Calculated results with some random noise added

With approximate HSE06, we obtain for the Y_Ca-H_i pair in fluorite CaF2 (remark: the host may rearrange around Y_Ca–H_i(-2); the host may rearrange around Y_Ca(-1)) a pair binding energy (Y_Ca(-1) + H_i(-1) → Y_Ca–H_i(-2)) of 0.19 eV.